InP (100)–YC2 interface / ML-r²SCAN / interfacial energy: -0.38 J m⁻²
Mg3BaS4 (P-4m2) / ML-r²SCAN / formation energy per atom: -1.81 eV per atom
Mg9Ca4Ba2 (P2/c) / ML-r²SCAN / predicted electronic band gap: 0.00 eV
BaSi6SeN8 (Imm2), C on N's site / ML-HSE (remark: further charges may be stable) / ε(−1/0) − E_v: 1.44 eV